ML estimates for possibly hypothetical materials (not calculations):

1. YGa2Al2 in Cmc21: ML-r²SCAN+rVV10 Fermi-level density of states 0.320 per eV per atom
2. monoclinic Cd2CuGd2O6 in P2_1/c: ML-DFT (r2SCAN) constant-volume specific heat capacity at 298 K 0.330 J g⁻¹ K⁻¹
3. tetragonal FeNb2NiSn2 in I-42d, (110) facet: ML-DFT (r2SCAN) mean of the two principal surface stresses (tension positive) 1.64 N/m
4. rhombohedral Co2Ir4Te10V in R3m: ML-r²SCAN+rVV10 reflectance at the dip minimum 43.0 %
5. tetragonal AgAlTe4Zn2 in I-42m: ML-HSE06+D3 density ρ 5.69 g/cm^3
6. ZrAlPd in P4/mmm: ML-DFT (r2SCAN) CIELAB lightness 79.3
7. RbLi4Br5 in I4/m: ML-r²SCAN+rVV10 electron mass m* in the basal (ab) plane 0.38 m0
8. orthorhombic GaSi6Zn2 in Cmmm: ML-DFT (r2SCAN) R at λ = 633 nm 42.9 %
9. Mg4Cu2In3 in C2/m: ML-DFT (r2SCAN) ρλ along the worst axis 17.0 ×10⁻¹⁶ Ω m²
10. Ca3AsN (110) on Cu2O (110): ML-r²SCAN+rVV10 with HSE06 band edges CBM of Ca3AsN relative to Cu2O 0.76 eV
11. tetragonal BLiN2Na2 in I4/mmm: ML-r²SCAN + SOC conduction-band spin-splitting coefficient α 0.0000 eV Å
12. tetragonal GeO8Zr3 in I-42m: ML-DFT (r2SCAN) stiffness matrix element C66 95.0 GPa
13. La3RuNi2 in P4/mmm: ML-DFT (r2SCAN) interband part of Im ε(ω) at a photon energy of 3 eV 15.5
14. triclinic Ge2O9Ta2 in P1: ML-r²SCAN+U+rVV10 predicted smallest direct gap 3.89 eV
15. hexagonal BiGa5In5 in P-6m2: ML-r²SCAN+rVV10 largest gap in the vibrational density of states (VDOS) 5 cm^-1
16. Pm-3m LaPb3(100) on P-3m1 Ge2Sb2Te5(0001): ML-r²SCAN+rVV10 with HSE06 band edges (remark: this method failed a lab check) barrier height Φ_Bp 0.42 eV